| compound | space group | theory | enthalpy of formation [eV per atom] |
|---|---|---|---|
| RbMn2ZrS4 | C2/m | ML-DFT (r2SCAN) | -1.42 |
| Cu4CoTa3O12 | R3 | ML-r²SCAN+U | -2.05 |
| BaHfIn2Ga2 | P-6m2, hexagonal | ML-DFT (r2SCAN) | -0.42 |
| Ta30Ti3Mn5Ni2 | Pbam, orthorhombic | ML-DFT (r2SCAN) | -0.04 |